Surrogate-model predictions

formula & symmetry & system & functional & result \\
\hline
anatase (titanium(IV) oxide) & - & Te on the O site adjacent to F on the O site & surrogate HSE & binding energy (positive if they attract) (F_O(+1) + Te_O(+2) → F_O–Te_O(+3)) 0.07 eV \\
Si2N2O & Cmc21 & P on Si's site next to S on O's site & estimated HSE & binding energy (positive if they attract) (Fermi level at mid-gap) 0.5 eV \\
zinc-blende SiGe & - & Li interstitial adjacent to P on the Ge site, an ordered alloy & ML-predicted HSE & binding energy (positive if they attract) (P_Ge(+1) + Li_i(+1) + 2 e⁻ → P_Ge–Li_i(0)) 0.18 eV \\
cubic zinc(II) sulfide & - & Hf on the Zn site adjacent to Cl on the S site & estimated HSE & binding energy (positive if they attract) (Cl_S(+1) + Hf_Zn(+2) → Cl_S–Hf_Zn(+3)) -1.02 eV \\
hafnon (hafnium(IV) silicate) & - & Hf vacancy adjacent to Te on the O site & ML-HSE & binding energy (positive if they attract) (Te_O(0) + v_Hf(-4) → Te_O–v_Hf(-4)) 2.02 eV \\
indium monophosphide & - & Li interstitial adjacent to La on the In site & surrogate HSE & binding energy (positive if they attract) (between neutral defects) 0.08 eV \\
diamond (carbon) & - & C self-interstitial adjacent to Lu on a lattice site & ML-predicted HSE & binding energy (positive if they attract) (Lu_C(+1) + C_i(+1) → Lu_C–C_i(+2)) 4.47 eV \\
hafnium dioxide & Pca2$_{1}$ & vanadium interstitial adjacent to Ti on the Hf site & estimated HSE & binding energy (positive if they attract) (Ti_Hf(0) + vanadium_i(+1) → Ti_Hf–vanadium_i(+1)) 0.7 eV \\